Output of a DFT surrogate for known or invented materials (not first-principles results):

We ran ML-r2SCAN+rVV10 on the ordered Hf<sub>0.5</sub>Ti<sub>0.5</sub>AlInAuS<sub>5</sub> (110) surface (space group P2/m) and found that its surface energy is 0.39 J/m2.

When amorphous Ge52Sb31S17 is calculated with ML-r2SCAN+rVV10 (remark: a learned potential made the glass), the density is 5.15 g/cm³.

We ran ML-r2SCAN+rVV10 on β-W(111) on monoclinic BiVO<sub>4</sub>(010) (remark: this method failed a lab check) and found that its work of separation is 2.88 J/m².

When the ordered CaSe<sub>0.5</sub>S<sub>0.5</sub> (10-13) surface (space group P6<sub>3</sub>/mmc) is calculated with an ML model of the study of adsorption in HSE06+D4 (starting from r2SCAN+rVV10's structures), the adsorption energy of S by HSE06+D4 is -0.29 eV.

We ran ML-r2SCAN on SnCsP (space group P6<sub>3</sub>mc) (remark: without LO-TO splitting) and found that its highest zone-center phonon frequency is 310 cm-1.

We ran ML-HSE06 on CuMg<sub>2</sub>P<sub>2</sub>O<sub>8</sub> (space group P-1) and found that its estimated band gap is 4.20 eV.

We ran ML-HSE06 + SOC on the InGaAs (In content 81.25%)/Cd<sub>0.375</sub>Mg<sub>0.625</sub>S<sub>0.75</sub>Se<sub>0.125</sub>Te<sub>0.125</sub> heterojunction, (001) orientation, at the in-plane lattice constant of InP (remark: this method failed a lab check) and found that its hole barrier from the first layer into the second is 1.32 eV.

We ran ML-r2SCAN+rVV10 on the In<sub>4</sub>CdLi<sub>4</sub>Se<sub>5</sub>S<sub>4</sub> (01-1) surface (space group P-1) and found that its surface energy is 0.53 J/m2.

We ran ML-r2SCAN+D3 on amorphous As35Ge8Ga10S47 (remark: a learned potential made the glass) and found that its formation energy is -0.20 eV/atom.

When single-layer MoSSe (S side down)/Sn(101) is calculated with ML-r2SCAN+rVV10, the unrelaxed work of separation is 0.41 J/m².

When a neutral N-site vacancy (V<sub>N</sub>) in Co<sub>24</sub>N<sub>13</sub> (space group Pm) (N-rich) is calculated with ML-r2SCAN, the formation energy is -0.08 eV.

When Nb5Ag4Cu (space group P4/mmm) is calculated with ML-r2SCAN, the plasma frequency is 5.36 eV.

We ran ML-r2SCAN on a dilute Cr dopant in ruthenium (Ru) (space group P6<sub>3</sub>/mmc) and found that its heat of solution from its element is 0.19 eV.

When monolayer Bi2Se3 on Nb(110) is calculated with ML-r2SCAN+rVV10 with HSE06 band edges (remark: this method failed a lab check), the electron barrier is -0.42 eV.

We ran ML-HSE06 + SOC on the AlPSb (Sb content 37.5%)/SiGe (Ge content 90.625%) heterojunction, (110) orientation, at the in-plane lattice constant of GaAs (remark: this method failed a lab check) and found that its electron barrier from the first layer into the second is 0.23 eV.

When Zn<sub>4</sub>SrRa<sub>3</sub>F<sub>16</sub> (space group Pbcm) is calculated with ML-r2SCAN, the estimated band gap is 5.23 eV.

When the (001) surface of MgCd2As2 (space group I41/acd) is calculated with an ML model of the study of adsorption in HSE06+D4 (starting from r2SCAN+rVV10's structures), the adsorption energy of O by HSE06+D4 is 0.97 eV.

We ran ML-r2SCAN with HSE06 band edges on C substituting for O (C<sub>O</sub>) in ordered Zr<sub>0.5</sub>Ti<sub>0.5</sub>O<sub>2</sub> (space group P2/c) (in the growth that favours it most) (remark: further charges may be stable) and found that its formation energy with Fermi level in mid gap is 3.02 eV.

When Cr6FeNi2O12 (space group P42/mbc) is calculated with ML-r2SCAN+U+rVV10, the estimated band gap is 1.73 eV.

When gallium tantalum oxynitride glass (Ga<sub>0.87</sub>Ta<sub>0.13</sub>O<sub>0.815</sub>N<sub>0.543</sub>) is calculated with ML-r2SCAN (remark: a learned potential made the glass), the formation energy is -1.69 eV/atom.

When the Rh(001)/PbWO<sub>4</sub>(001) (scheelite type) interface is calculated with ML-r2SCAN+rVV10 with HSE06 band edges, the electron barrier is 1.91 eV.

When C16H12CdN2S8 (space group P2/c) is calculated with ML-r2SCAN+rVV10, the formation energy is 0.05 eV/atom.

We ran ML-r2SCAN on ReGe (space group Pnma) and found that its estimated band gap is 0.00 eV.

When V<sub>4</sub>Al<sub>3</sub>FePb<sub>4</sub>Ca<sub>4</sub>O<sub>24</sub> (space group P-43m) is calculated with ML-HSE06, the estimated band gap is 2.28 eV.

When the CrNaGe<sub>2</sub>S<sub>6</sub> (100) surface (space group P2<sub>1</sub>/c) is calculated with ML-r2SCAN, the surface energy is 0.21 J/m2.

When MgNiB8O14 (space group Amm2) is calculated with ML-r2SCAN+U (remark: without LO-TO splitting), the highest zone-center phonon frequency is 1289 cm-1.

We ran ML-r2SCAN+D3 on Si–Te–Se glass (20 at.% Si, 58 at.% Te and 22 at.% Se) (remark: a learned potential made the glass) and found that its formation energy is -0.07 eV/atom.

We ran ML-HSE06 on C<sub>9</sub>H<sub>16</sub>ClCuNO<sub>8</sub> (space group P-1) and found that its estimated band gap is 3.81 eV.

When CrSr<sub>5</sub>N<sub>5</sub> (space group P1) is calculated with ML-HSE06, the estimated band gap is 0.70 eV.

We ran ML-r2SCAN with HSE06 band edges on Ag substituting for B (Ag<sub>B</sub>) in β-calcium tetraborate (in the growth that favours it most) (remark: further charges may be stable) and found that its formation energy with Fermi level in mid gap is 3.28 eV.

We ran ML-r2SCAN+rVV10 with HSE06 band edges on MgI<sub>2</sub>(0001) grown on Si(110), coincidence cell 2 and found that its valence offset (film less substrate) is -1.58 eV.

We ran ML-r2SCAN+U and HSE06 on CoFe<sub>2</sub>Al<sub>2</sub>F<sub>15</sub> (space group C2/m) and found that its static dielectric constant is 7.0.